Estimated by a model fitted to DFT

{"compound": "P6/mmm NdGa2(0001) on Cmcm YSi(010)", "method": "ML-estimated r2SCAN+rVV10", "work of separation W_sep [J m⁻²]": 2.02}
{"compound": "AgLaOS(001)/TaRuSb(100) stack", "method": "ML-estimated r2SCAN+rVV10", "work of separation W_sep [J m⁻²]": 2.03}
{"compound": "SrRuO3(100)/NdCd(100) stack", "method": "ML-estimated r2SCAN+rVV10", "work of separation W_sep [J m⁻²]": 3.68}
{"compound": "Fd-3m ScNi2(111) on R-3 NaBiO3(0001)", "method": "ML-estimated r2SCAN+rVV10", "remark": "this method failed a lab check: work of separation", "work of separation W_sep [J m⁻²]": 5.25}
{"compound": "Re(0001)/Sr-ended SrHfO3(101) (orthorhombic perovskite type)", "method": "ML-estimated r2SCAN+rVV10", "remark": "this method failed a lab check: a work of adhesion's change between two substrates", "work of separation W_sep [J m⁻²]": 1}
{"compound": "Ta2N(10-10)/CuInSe2(101) stack", "method": "ML-estimated r2SCAN+rVV10", "remark": "this method failed a lab check: work of separation", "work of separation W_sep [J m⁻²]": 2.25}
{"compound": "TiGa3(112)/NaMgF3(001) stack", "method": "ML-estimated r2SCAN+rVV10", "remark": "this method failed a lab check: work of separation", "work of separation W_sep [J m⁻²]": 0.63}
{"compound": "Pmmn Cu3Al(001) on P-6m2 MoP(10-10)", "method": "ML-estimated r2SCAN+rVV10", "work of separation W_sep [J m⁻²]": 2.34}
{"compound": "TiGa3(001)/Ir4Si5(001) stack", "method": "ML-estimated r2SCAN+rVV10", "work of separation W_sep [J m⁻²]": 3.52}
{"compound": "HfSi(001)/LaGa2(0001) stack", "method": "ML-estimated r2SCAN+rVV10", "work of separation W_sep [J m⁻²]": 2.23}
{"compound": "Ta(110)/SnO2(110) (rutile type)", "method": "ML-estimated r2SCAN+rVV10", "remark": "this method failed a lab check: a work of adhesion's change between two substrates", "work of separation W_sep [J m⁻²]": 3.25}
{"compound": "PdTe2(0001)/ZrTe2(0001) stack", "method": "ML-estimated r2SCAN+rVV10", "work of separation W_sep [J m⁻²]": 0.42}